Approximate values: calculated results with some random noise added.

The predicted Schottky barrier height for electrons for Sc3CoC4 in contact with 4H-SiC(0001) (remark: this method failed its lab check), using approximate r2SCAN with HSE06 band edges, is about 0.9 eV.
Within the approximate r2SCAN approximation, the energy of vacancy formation for tungsten-vacancy-assisted migration of tungsten-site tantalum in W takes the value 3.75 eV.
The approximate r2SCAN data give the most negative segregation energy for lithium in silver at 500 K as about -0.19 eV.
In the approximate HSE06 description of the complex formed by niobium substituting for hafnium and carbon substituting for oxygen (Nb_{Hf}–C_{O}) in m-HfO2 (remark: C_O–Nb_Hf(+5) may not be converged), the metastable charge-state transition level (6+/5+) under the CBM is about 4.42 eV.
We consider the complex formed by silicon substituting for indium and magnesium substituting for indium (Si_{In}–Mg_{In}) in c-In2O3, for which the approximate r2SCAN E_bind for Mg_{In}^{0} + Si_{In}^{1+} -> (Mg_{In}-Si_{In})^{1+} (> 0 is attractive) is about 0.54 eV.
Here the migration energy in the (0 0 1) plane for Mo migration by the interstitial mechanism in WS2 (P63/mmc, bulk 2H, charge 0) (remark: r2SCAN's barrier changed by -0.24 eV from the smaller supercell to the larger, so it may not be converged in the cell's size; In r2SCAN, at the lowest form or the saddle, the supercell's whole layers have slid past each other by 0.3 Å, which one atom in a real crystal can't cause, so the real barrier may differ) is given by approximate HSE06 as 0.68 eV.
Within approximate r2SCAN+rVV10 with HSE06 band edges, the Ec(Mo0.25W0.75S2) - Ec(In2Se3-oct) for W0.75Mo0.25S2/In2Se3-oct bilayer comes to 1.3 eV.
In the approximate HSE06 description of interstitial O at the GaAs/Ge(110) interface (1.46 × 10¹⁴ atoms per square centimeter), the solute partitioning energy from germanium into GaAs is about 0.5 eV.
Note that the approximate r2SCAN+rVV10 work per unit area to separate the interface into two free surfaces for SrMg(111) on Rh2P(111) is 2.34 J/m^2.
For the E_seg (relative to bulk GaSb) for the InAs/GaSb(001) heterojunction with an interfacial B_Ga defect (0.66 × 10¹⁴ atoms per square centimeter), the approximate r2SCAN value is 0.0 eV.
Modelling Au3Cu in contact with InP(001) (remark: this method failed its lab check) with approximate r2SCAN with HSE06 band edges, one finds that the Schottky barrier height for holes is about 0.8 eV.
We consider a vacancy of Zr next to interstitial H in ZrSiO4 (I41/amd) (remark: the host may rearrange around v_Zr–H_i(+2); a lower state of v_Zr–H_i(+2) may be missing; the host may rearrange around v_Zr–H_i(+1)), for which the approximate r2SCAN charge-state transition level (2+/1+) referenced to the VBM is 0.10 eV.
In the approximate HSE06 description of the complex formed by an oxygen vacancy and strontium substituting for lanthanum (V_{O}–Sr_{La}) in rhombohedral LaAlO3 (R-3c, no. 167), the charge-state transition level (0/1-) under the CBM is 1.02 eV.
With approximate r2SCAN+rVV10 with HSE06 band edges, the Schottky barrier height for holes for Ca3SnO(110) covered by PtCoO2(0001) (remark: this method failed a lab check: a barrier's change between two metals on one substrate) is -0.67 eV.
Density functional theory with approximate r2SCAN puts the most negative segregation energy for Pd in Pt at 650 K at 0.0 eV.
The entry for gold in cobalt at 550 K records the approximate r2SCAN most negative segregation energy as -1.49 eV.
For interstitial Cu at the GaAs/Ge(001) interface (1.55 × 10¹⁴ atoms per square centimeter) (remark: another sort of site lies lower), the relative energy of an interstitial in bulk germanium (main interface site as zero) expected from approximate r2SCAN is about 0.08 eV.
Within the approximate r2SCAN approximation, the migration energy barrier along the [0 0 1] direction for interstitial silicon diffusion in rutile GeO2 (doubly positive) (remark: At the lowest form or the saddle a carrier is only weakly bound, and spreads over much of the supercell) takes the value 1.32 eV.
